# A fitted model's guesses for possibly hypothetical materials

| compound | space group | case | method | remark | result |
|---|---|---|---|---|---|
| Sn15SiS32 | P-1 | - | ML-r2SCAN | - | CBM effective mass 0.45 m0 |
| Ti3GaN | Cmcm | - | ML-r2SCAN | - | bulk resistivity at room temperature 29.4 μΩ-cm |
| As8 Au1 Pt3 | R-3 | (02-21) surface | ML-RPBE | - | E_ads(H) from RPBE -0.14 eV |
| TlSbO2Se | Cmcm | - | ML-r2SCAN | - | modulus of rigidity 18.5 GPa |
| CuCrNS4 | Imma | - | ML-r2SCAN | - | formation energy per atom -0.36 eV/atom |
| PdTe2 contact to InP(001) | - | - | ML-r2SCAN | - | interfacial energy σ 0.56 J/m2 |
| Sr2SnHg4F14 | P63mc | - | ML-r2SCAN | - | effective mass of a hole (m*h) 7.5 m0 |
| La5 O48 Ta8 Y15 | P-3m1 | - | ML-r2SCAN | - | predicted bandgap energy 0.26 eV |
| C2 N4 Si1 | I4_122 | - | ML-HSE06 | - | electronic dielectric constant 2.74 |
| K2TiS3 | C2/c | (31-1) surface | ML-r2SCAN | - | surface energy per unit area 0.29 J/m2 |
| Au1 Li3 Ni8 V4 | P2/c | - | ML-r2SCAN | - | bulk elastic modulus 147 GPa |
| a-Fe70B21W9 | - | - | ML-r2SCAN | a learned potential made the glass; the modulus is about 15% above a fully relaxed glass's | E-modulus 184 GPa |
| SrTi0.5Hf0.5O3/Pb0.5Sr0.5ZrO3 heterojunction, (001) orientation, at the in-plane lattice constant of NdScO3 | - | - | an ML model of a dielectric-dependent hybrid with spin–orbit coupling | this method failed a lab check | conduction band offset (second layer relative to the first layer) 0.50 eV |
| Ca3 Hf4 O12 Ra1 | Pm | neutral V_O defect, O-rich | ML-r2SCAN | - | formation energy 7.04 eV |
| Fe1 Hf4 N5 | I4/m | - | ML-r2SCAN | - | predicted bandgap energy 0.00 eV |
| C9H12N4O4S | P-1 | - | ML-r²SCAN+rVV10 | - | CBM effective mass 7.1 m0 |
| Al3Hg3Bi3TeSe2 | P21/m | - | ML-GW (G0W0 from r²SCAN) | - | predicted bandgap energy 0.57 eV |
| amorphous Si38Al37Co25 oxynitride with 24% N | - | - | ML-r²SCAN+rVV10 | a learned potential made the glass | formation energy -2.34 eV/atom |
| P | Cmce | dilute Al_P defect | ML-r²SCAN+rVV10 | - | ΔH_sol (elemental solute reference) 0.33 eV |
| glassy Ge42S27Ga18Te13 | - | - | ML-r²SCAN+D3 | a learned potential made the glass | predicted bandgap without tail states 1.39 eV |
| Ca1 Ga2 Ni1 | Cmcm | - | ML-PBEsol | - | formation energy per atom -0.51 eV/atom |
| LaCuO2 | P63/mmc | - | ML-r²SCAN, quasi-harmonic to first order | - | average linear CTE at 300 K (r2SCAN) 3.1 ppm/K |
| AgTaF8 | P21/c | - | ML-r²SCAN+rVV10 | - | predicted bandgap energy 1.45 eV |
| Bi1 F7 Kr1 | P2_1/c | - | ML-r2SCAN | - | optical dielectric constant calculated with r2SCAN 2.44 |
| PtSn2 contact to AlGaAs2(001) | - | - | ML-r²SCAN with HSE06 band edges | this method failed a lab check | Ec − EF at the interface 1.04 eV |
| Hf18MgZr2Zn3As2Se7 | I-4m2 | - | ML-r2SCAN | - | bulk elastic modulus 123 GPa |
| Fm-3m K2Te(111) with a P4_2/mnm CrO2(110) overlayer | - | - | ML-r²SCAN+rVV10 with HSE06 band edges | this method failed a lab check | Ec − EF at the interface 2.42 eV |
| ordered Ca2Sn0.4Ge0.6 | Pca2_1 | - | ML-r²SCAN+rVV10 | - | formation energy per atom -0.71 eV/atom |
| I4_1/amd TaBO4(100)/Pna2_1 MgSiN2(100) | - | - | ML-r²SCAN+rVV10 with HSE06 band edges | - | valence band offset (film relative to the substrate) -1.64 eV |
| H2 K1 Na1 O2 | I4/mcm | - | ML-GW (G0W0 from r²SCAN) | - | predicted bandgap energy 7.37 eV |
| Re(0001) coating on LaOCl(001) | - | - | ML-r²SCAN+rVV10 with HSE06 band edges | - | Ec − EF at the interface 1.70 eV |
| Mg3 P2 | P4_2/nmc | at 300 K | ML-r2SCAN | - | lattice contribution to thermal conductivity in the isotopically pure limit 5.6 W/(m K) |